Surrogate-model predictions (not calculations):

We ran ML-HSE06 on Li2P4O11 (C2/c) and found that its estimated E_g is 7.64 eV. We ran ML-r²SCAN+rVV10 on KLaSe2 (10-14) (R-3m) and found that its ionisation energy is 4.94 eV.